# Approximate values from a learned model for real and hypothetical materials (not calculations)

ML-DFT-r2SCAN run on Sr2AlSbO5 (space group P-1) finished: estimated band gap E_g = 3.4 eV
ML-r2SCAN+rVV10 run on Y2O2(SeO3) (space group P21/c) finished: average LTC at 300 K excluding isotope scattering, from r2SCAN Boltzmann transport calculations = 3.0 W/mK
ML-r2SCAN+rVV10 run on ordered Zn0.5Hg0.25Cd0.25Se (space group I-42m) finished: average LTC at 300 K excluding isotope scattering, from r2SCAN Boltzmann transport calculations = 1.9 W/mK
ML-DFT-r2SCAN run on Th6Mn23-type Hf6Co23 finished: estimated band gap E_g = 0.0 eV
ML-r2SCAN+rVV10 with HSE06 band edges run on IrTe2/1L-WSi2N4 (remark: this method failed a lab check) finished: n-type barrier height = 2.0 eV
ML-r2SCAN+rVV10 with HSE06 band edges run on La(111) in contact with K-terminated KMgF3(001) (cubic perovskite type) finished: n-type barrier height = 2.5 eV
ML-DFT-HSE06 run on CuSi4P2O8F (space group P21) finished: estimated band gap E_g = 3.7 eV
ML-DFT-r2SCAN run on CrMnRu2 (space group Amm2) finished: modulus of rigidity (G) = 94 GPa
ML-r2SCAN+rVV10 run on Cs3BiTe2S (space group P-6m2) finished: electron effective mass m* = 0.5 m_e
ML-r2SCAN+rVV10 run on Ag2HgSiSe4 (space group I-42m), at 300 K finished: lattice thermal conductivity without isotope scattering = 0.3 W/mK
an ML model of a dielectric-dependent hybrid + spin-orbit coupling run on β-(AlxGa1−x)2O3 (x = 0.375)/β-(AlxIn1−x)2O3 (x = 0.75) heterojunction on β-Ga2O3(−201) (remark: this method failed a lab check) finished: conduction-band offset (second layer minus the first layer) = 0.4 eV
ML-PBEsol + spin-orbit coupling run on RuN2 (space group Pnnm) finished: ρ(300 K) = 33 uOhm cm
ML-r2SCAN+rVV10 run on NaCr2Te4 (space group P2/m) finished: modulus of rigidity (G) = 16 GPa
ML-r2SCAN+U run on Ca6Ti5Ag4O18 (space group R3m) finished: hole effective mass m_h* = 4 m_e
ML-r2SCAN+rVV10 with HSE06 band edges run on P-62m Pd2Si(10-10) on I-42d AgAlSe2(101) (remark: this method failed a lab check) finished: n-type barrier height = 1.0 eV
ML-DFT-r2SCAN run on Y3Bi2Al3S12 (space group Ia-3d), one aluminum and one bismuth atom with their lattice sites swapped, charge: 0 finished: energy cost of swapping two nearby atoms = 1.4 eV
ML-r2SCAN with HSE06's shift run on amorphous Al84Ti16 oxide (remark: a learned potential made the glass; this method failed a lab check) finished: estimated Tauc band gap = 4.3 eV
ML-r2SCAN+rVV10 run on Al2Cd3Te5Se6 (space group P-1), (0 2 -1) surface plane finished: surface energy per unit area = 0.3 J m⁻²
ML-r2SCAN+rVV10 run on CoF2(101) with a Ni2Si(100) overlayer (remark: this method failed a lab check) finished: work of interfacial separation = 1.3 J m⁻²
ML-r2SCAN+U+rVV10 run on CaV5O7 (space group P21), (0 0 1) surface plane finished: ionization potential = 3.3 eV
ML-DFT-r2SCAN run on Co2TiSn (space group P63/mmc) finished: Drude plasma energy ħΩ_p = 1.9 eV
ML-HSE06 + spin-orbit coupling run on In0.5625Ga0.4375As/In0.0625Ga0.9375Sb on InP(001) (remark: this method failed a lab check) finished: valence-band offset (first layer minus the second layer) = -0.9 eV
ML-DFT-r2SCAN run on Ca12V7ReO32 (space group P1) finished: average LTC at 300 K excluding isotope scattering, from r2SCAN Boltzmann transport calculations = 1.4 W/mK
ML-r2SCAN+rVV10 run on SnSi2(110) (I4/mmm) with a LaPd3(111) overlayer, fit 4 (remark: this method failed a lab check) finished: work of interfacial separation = 2.5 J m⁻²